Surrogate-model predictions

formula	method	remark	work of separation [J/m²]
NdZn(110) (Pm-3m)/Rh2O3(100) (Pbcn) interface	ML-r2SCAN+rVV10	this method failed a lab check: work of separation	3.65
FePt(001) (P4/mmm)/Lu2Ti2O7(100) (Fd-3m) interface	ML-r2SCAN+rVV10	this method failed a lab check: work of separation	1.66
Mo(100) (Im-3m)/RhSi(100) (P2_13) interface	ML-r2SCAN+rVV10	-	4.2
Zr(0001) on Pt-ended PtCoO2(0001) (delafossite structure)	ML-r2SCAN+rVV10	this method has passed no lab check, and failed one on pairs that react	6.91
SrHfO3(001) (Pnma)/BaPbO3(001) (Imma) interface	ML-r2SCAN+rVV10	-	2.77
ZrW2(110) (Fd-3m)/CaCN2(01-12) (R-3m) interface	ML-r2SCAN+rVV10	this method failed a lab check: work of separation	1.62
MgS(100) (Fm-3m)/Sr2GeSe4(100) (Ama2) interface	ML-r2SCAN+rVV10	-	0.37
Pd13Te3(111) (Fd-3m)/CaGa4O7(20-1) (C2/c) interface	ML-r2SCAN+rVV10	this method failed a lab check: work of separation	1.66
Nb3Si(100) (P4_2/n)/BiOF(001) (P4/nmm) interface	ML-r2SCAN+rVV10	this method failed a lab check: work of separation	1.36
I4/mmm Ca4Sb2O(001) on Pnnm CaBr2(010)	ML-r2SCAN+rVV10	-	0.23
CuTe(001) (Pmmn)/V3B4(001) (Immm) interface	ML-r2SCAN+rVV10	-	2.07
P63/mmc TaS2(0001) on P63/mmc RhTe(10-10)	ML-r2SCAN+rVV10	-	0.39
Cr2AlC(0001) (P6_3/mmc)/BaAgP(10-10) (P6_3/mmc) interface	ML-r2SCAN+rVV10	this method failed a lab check: work of separation	1.47
Mo3Ge(111) (Pm-3n)/Pd(111) (Fm-3m) interface	ML-r2SCAN+rVV10	-	4.64
GdNbO4(010) (C2/c)/TiPtSn(110) (F-43m) interface	ML-r2SCAN+rVV10	-	1.23
NbP(001) (I4_1md)/TiB2(10-12) (P6/mmm) interface	ML-r2SCAN+rVV10	-	3.9